Estimates for ideal, clean interfaces

- RuAl(111) on an YbHg(110) substrate: ML-estimated r²SCAN+rVV10 work of separation 3.11 J/m²
- Mo3Ge(110) on a BaZrO3(110) substrate: ML-estimated r²SCAN+rVV10 (remark: this method failed a lab check: work of separation) work of separation 1.9 J/m²
- AlF3(10-14) on a SiC2N4(110) substrate: ML-estimated r²SCAN+rVV10 work of separation 0.82 J/m²
- GaPO4(10-10) on an AlN(11-20) substrate: ML-estimated r²SCAN+rVV10 work of separation 1.45 J/m²
- Pt(111) in contact with C49-type HfSi2(101): ML-estimated r²SCAN+rVV10 (remark: this method has passed no lab check, and failed one on pairs that react) work of separation 4.28 J/m²
- Ni3C(11-23) on a TbZn(100) substrate: ML-estimated r²SCAN+rVV10 work of separation 4.29 J/m²
- In(101) on a TaRu(101) substrate: ML-estimated r²SCAN+rVV10 work of separation 2.73 J/m²
- Fm-3m Ca(111) on P63/mmc Be(0001): ML-estimated r²SCAN+rVV10 work of separation 2.12 J/m²